Estimates from a network trained on simulations for possibly hypothetical materials (not simulated directly)

[ML-HSE06] Zn2As2O7 [C2/m], (010) surface, from the bulk band edges: ionization potential = 8.41 eV
[ML-r2SCAN] Ta5MnSi4 [Pm]: plasma frequency = 2.33 eV
[ML-r2SCAN] CaGa6Ni3Au3 [I4/mmm]: estimated band gap = 0.00 eV
[ML-r2SCAN+rVV10 with HSE06 band edges] MoSe2 [P1], F-on-Se substitution (FSe) (remark: further charges may be stable): transition level above valence band (+1/0) = 0.63 eV
[an ML model of the study of a defect (r2SCAN+rVV10, against HSE06's band edges)] Li2Mg2SbAs [I-42d], H interstitial (H_i) (remark: further charges may be stable): defect's formation energy in mid-gap, under the growth that favours it = 1.68 eV
[ML-r2SCAN+rVV10] SrSe(100) on CrN(100) (remark: this method failed a lab check): work of separation = 0.69 J/m²
[ML-r2SCAN+rVV10] amorphous hafnium zirconium lutetium oxide (Zr/(Hf+Zr+Lu) = 0.29, Lu/(Hf+Zr+Lu) = 0.28) (remark: a learned potential made the glass): Young's modulus = 137 GPa
[ML-HSE06] NiHf2N2 [Imma]: estimated band gap = 0.00 eV
[ML-r2SCAN with HSE06 band edges] Nb6C5 in contact with SiGe(100) (remark: this method failed a lab check): electron barrier = 0.57 eV
[ML-r2SCAN+rVV10 with HSE06 band edges] CrO2(100)/BiAlO3(11-20) contact (remark: this method failed a lab check): electron barrier = 2.05 eV
[ML-r2SCAN+rVV10] amorphous W77Zn23 oxide (remark: a learned potential made the glass): density = 5.56 g/cm³
[ML-r2SCAN+rVV10] MgGeAs2(001) on ferroelectric orthorhombic ZrO2(110), coincidence cell 2 (remark: this method failed a lab check): work of separation = 1.27 J/m²
[ML-r2SCAN] La2Ti2V13Co6 [P-1]: formation energy = 0.00 eV per atom
[ML-r2SCAN with HSE06 band edges] Mg2ZnP2 [P3m1], O-on-P substitution (OP), in the growth that favours it most (remark: further charges may be stable): formation energy with Fermi level in mid gap = 1.74 eV
[ML-r2SCAN+rVV10 with HSE06 band edges] Ni(100)/ML GeS (remark: this method failed a lab check): electron barrier = 0.88 eV
[ML-r2SCAN+rVV10] AuHg2AlSe4 [I-4], Au/Hg site exchange, charge: 0: energy to exchange two nearby atoms = 0.27 eV